Machine-learning estimates, not calculations

{"compound": "HfO2", "space_group": "Pca21", "system": "Nb on Hf's site next to interstitial O", "method": "ML-HSE06", "remark": "shallow levels aren't counted", "transition level below conduction band (+1/-1) [eV]": 3.99}